Task: estimate the ML-r²SCAN result for a-SiO$_2$ with a LaPt metal gate (remark: a learned potential made the glass).
Answer: ideal work of separation with unrelaxed surfaces 1.87 J/m²